BaNiB<sub>2</sub>O<sub>5</sub> (P1) / ML-r2SCAN+U / total magnetic moment per atom 0.001 μ_B/atom
YAs<sub>2</sub>Ga (P6<sub>3</sub>/mmc) / ML-r2SCAN meta-GGA / mean imaginary part of the interband dielectric function from 800 to 2500 nm 7.2